A fitted model's guesses for possibly hypothetical materials (not first-principles results)

[ML-r2SCAN+rVV10 with HSE06 band edges] Hf (10-10)–WSSe monolayer (Se side down) interface (remark: this method failed a lab check): electron Schottky barrier = 0.78 eV